Estimates from a network trained on simulations for possibly hypothetical materials (not calculations).

tetragonal Ca₄In₆Ga₃Fe₁₂Ir₁₅ (space group P4/mmm) by ML-DFT-r2SCAN -> Drude plasma frequency 2.46 eV
orthorhombic Ba₃CaMgZnP (space group Amm2) by ML-r2SCAN+rVV10 -> Drude plasma frequency 1.80 eV
triclinic Sc₂Ti₆V₃In₄Pt₂ (space group P1̄) by ML-DFT-r2SCAN -> Drude plasma frequency 1.37 eV
tetragonal LiCa₂B₃PdAu (space group I4mm) by ML-DFT-r2SCAN -> Drude plasma frequency calculated with r2SCAN 3.69 eV
monoclinic Ca₃VFe₂PdPt₉ (space group Pm) by ML-DFT-r2SCAN -> Drude plasma frequency 2.80 eV
trigonal CrMnInC (space group P3̄m1) by ML-DFT-r2SCAN -> Drude plasma frequency 2.65 eV
MnCoAg6Se7 (space group Cmmm) by ML-DFT-r2SCAN -> Drude plasma frequency 2.35 eV
trigonal AgS₂ (space group P3̄m1) by ML-r2SCAN+D4, from the Fermi surface -> mean plasma energy ħω_p 4.83 eV
Ba5Ni9Sb6P3Pt6 (space group P-62m) by ML-DFT-r2SCAN -> Drude plasma frequency 2.94 eV
cubic P₅S₈ (space group F4̄3m) by ML-r2SCAN+rVV10 -> Drude plasma frequency 1.13 eV
Ag3Zn4Hg (space group P4/mmm) by ML-DFT-r2SCAN -> Drude plasma frequency 8.36 eV
monoclinic Sr₂Mg₄Sn₃Bi₉Se₁₂ (space group Pm) by ML-r2SCAN+rVV10 -> Drude plasma frequency 2.50 eV
tetragonal La₂PtGa (space group P4/mmm) by ML-DFT-r2SCAN -> Drude plasma frequency 4.33 eV
tetragonal Mg₅Ni₂Ga₁₂ (space group P4/mmm) by ML-r2SCAN, from the Fermi surface -> mean plasma energy ħω_p 5.51 eV
Ag5Se2F (space group Cm) by ML-DFT-r2SCAN -> Drude plasma frequency 1.23 eV
orthorhombic Sr₃Ca₉Ga₂Cu₄Si₆ (space group Cmmm) by ML-DFT-r2SCAN -> Drude plasma frequency 2.30 eV
trigonal Sr₈Zr₁₈Zn₅CuPb₆ (space group P3̄m1) by ML-DFT-r2SCAN -> Drude plasma frequency 1.77 eV
MnIn5Ir3Rh3 (space group Cmmm) by ML-DFT-r2SCAN -> Drude plasma frequency 3.82 eV
tetragonal Ni₁₆SnRhSe₈S₈ (space group P4/nmm) by ML-DFT-r2SCAN -> Drude plasma frequency 2.19 eV
cubic MgAlCoCu₃Pd₆ (space group F4̄3m) by ML-DFT-r2SCAN -> Drude plasma frequency 4.24 eV
Y3MgGa (space group C2/m) by ML-DFT-r2SCAN -> Drude plasma frequency 1.85 eV
orthorhombic Ba₂AgGa₄Sn₃ (space group Pmm2) by ML-DFT-r2SCAN -> Drude plasma frequency 3.87 eV
tetragonal V₂NiSi (space group I4/mmm) by ML-DFT-r2SCAN -> Drude plasma frequency 3.87 eV
ScMoC2 (space group Pnma) by ML-DFT-r2SCAN -> Drude plasma frequency 3.36 eV
hexagonal Ti₂PdPtGa₂ (space group P6̄m2) by ML-DFT-r2SCAN -> Drude plasma frequency 3.52 eV
orthorhombic Ca₃Mn₇HgTe₂₈Au₂₁ (space group Amm2) by ML-r2SCAN+rVV10 -> Drude plasma frequency 1.79 eV
orthorhombic Nb₁₂PtSr₃ (space group Pmmm) by ML-DFT-r2SCAN -> Drude plasma frequency 2.55 eV
tetragonal MgNiBeSn (space group P4mm) by ML-DFT-r2SCAN -> Drude plasma frequency 5.84 eV
tetragonal La₂Fe₄Ga₃Si (space group P4̄m2) by ML-DFT-r2SCAN -> Drude plasma frequency 1.84 eV
monoclinic Ca₈GaSn₂ (space group C2/m) by ML-DFT-r2SCAN -> Drude plasma frequency 1.77 eV
tetragonal CuBi₂As (space group P4/mmm) by ML-DFT-r2SCAN -> Drude plasma frequency 8.09 eV
Ba9Hf4Ti3Cu12 (space group P63/m) by ML-DFT-r2SCAN -> Drude plasma frequency 1.64 eV